Learned estimates of DFT results for real and hypothetical materials:

[ML-r2SCAN+U+rVV10 shifted to the HSE06 gap] ordered Cs0.5K0.5FeF4 (space group No. 2): birefringence at 589 nm = 0.034
[ML-r²SCAN] Ti3Nb2Ru8W3 (space group No. 47): hydrostatic bulk modulus = 266 GPa
[ML-r2SCAN+rVV10] Fm-3m LaBi(100) on F-43m InAs(111)A: interface dipole = -0.42 eV
[ML-r²SCAN] ordered CaSn0.5Ge0.5P2 (space group No. 82): size of hydrostatic d = 0.71 pC/N